# Machine-learning estimates for real and hypothetical materials (not calculations)

## potassium silver cadmium selenide (KAgCdSe2) in Cmme
ML-r2SCAN+rVV10 results
energy spacing of the two uppermost valence bands: 0.40 eV

## Rb3AsF6 in P21/c
ML-r2SCAN results
energy spacing of the two uppermost valence bands: 0.00 eV

## S4H9SeO in P21/c
ML-r2SCAN+rVV10 results
energy spacing of the two uppermost valence bands: 0.00 eV

## Na4Al3Si3O12Br in P-1
ML-r2SCAN results
energy spacing of the two uppermost valence bands: 0.01 eV

## C16H13ClO2 in P-3m1
ML-r2SCAN+rVV10 results
energy spacing of the two uppermost valence bands: 0.01 eV

## rubidium sodium hafnium oxide (Rb3NaHf3O8) in I41/a
ML-r2SCAN results
energy spacing of the two uppermost valence bands: 0.00 eV

## C14H13ClO3 in P-1
ML-r2SCAN+rVV10 results
energy spacing of the two uppermost valence bands: 0.03 eV

## Sr5OSe4 in I4/m
ML-r2SCAN+rVV10 results
energy spacing of the two uppermost valence bands: 0.00 eV